ML-DFT (r2SCAN) gives the Rh-V-Ga compound Rh2VGa (space group Fm-3m, no. 225) a G-modulus of 61 GPa.